Estimates, from a fitted model

Columns: ML-estimated energy gap [eV]; ML-estimated volume per atom [Å³]
BiOCl0.69Br0.31, 3.00 19.31
BaNdAgSe2.97O0.03, 2.08 27.4
La3Ga0.9Fe0.1O6, 4.01 15.70
CuCoS2, 0.62 16.05
Al1.05Cu0.95S2.2, 3.41 18.53
AgAsCd3S6, 2.08 23.2
Ba3Ca3YN5, 1.80 21.0
Ga0.4In0.6P, 1.84 23.2
GaAs0.72Bi0.28, 0.43 24.7
LiCaGaF6, 10.26 12.11
Cu2Zn0.89Mg0.11GeTe4, 0.84 26.8
NiC2(SAs)2, 1.37 18.95
Co(SnP)3 (P21), 0.50 19.90
Co(ClO3)2, 4.61 14.03
Mg0.3Mn0.7GeN2, 2.70 11.97
Ba2Sb2S3O2, 2.40 24.5
AgGa0.3In0.7Te2, 1.06 31.8
GaAgAs2Se6 (Pbca, #61), 1.63 24.8
LiPb2Cl5, 4.37 25.1
Ag0.4Cu1.57Cd0.98Ge0.09Si0.93Se4, 1.79 22.9
TmCu1.9Li0.1Bi2S2O4, 1.01 15.76
Ag2Al2SiSe6, 2.72 23.8
LiNbWS2.4O3.6, 2.16 16.53
RbScSe2, 2.40 27.2